Estimated by a model fitted to DFT

4H-CSi (P6_3mc), vacancy–Ag defect pair (VSi–AgSi) | surrogate HSE06 | binding energy (positive if they attract) (Ag_Si(-3) + v_Si(-1) → Ag_Si–v_Si(-4)) -0.67 eV